Estimates, from a fitted model

# ML-estimated bulk modulus B [GPa]; ML-estimated melting temperature T_m [kelvin]; ML-estimated H_V [GPa]; ML-estimated Debye temperature [K]; ML-estimated energy of formation [eV/atom]
In0.539Ta3Se2S2 101 1779 4.84 228 -0.92
Ga3 O2 Sc9 97 1855 8.0 426 -1.35
CaRu2Ge2 107 1594 5.4 308 -0.52
CsCu0.94Hg0.06Cl3 16.2 709 1.00 156 -1.43
Ga1 Ti1 116 1736 4.24 452 -0.48
Ba1 F1 Fe1 Sb1 55 1410 2.86 251 -1.84
BP0.8As0.2 167 2268 25.6 867 -0.50
Co1 Pb1 Y1 85 1436 3.72 247 -0.40
S3 Si1 13.3 667 1.47 237 -0.63
Fe8 In2 O15 199 1723 8.6 533 -1.71
Cu5.98Ag0.02GeS8 79 1058 2.72 309 -0.29
Ag1 Ba1 F7 Mg2 70 1161 2.79 360 -3.44
TiMn 128 1671 5.2 434 -0.27
LaErTa2O8 160 2206 6.0 401 -3.53
Ba3TaTe0.6Mo0.4O8.5 92 1841 5.6 346 -2.87
gadolinium(II) oxide 150 2836 7.3 366 -3.13
Fe1 K2 Se2 22.5 1072 1.09 188 -1.07
Na4 O11 Si2 Sn1 Ti2 84 1329 5.8 515 -2.73
Zr0.04Sr1.96CoRuO6 142 1783 10.3 393 -2.15
Al1 N1 Ta2 233 2314 5.5 378 -0.77
Zr3Cu0.29Rh0.71N0.87 158 1926 8.7 318 -1.06
ZrC0.2275P0.6825 159 2678 10.1 479 -1.47
Cu1 O2 Ti1 138 1686 6.2 467 -2.27
I1 In1 Ti1 32.4 1143 1.80 178 -0.53